crystal, symmetry, method, L* (CIELAB colour)
TaCoPtAl, I-4m2, ML-DFT-r2SCAN, 76.4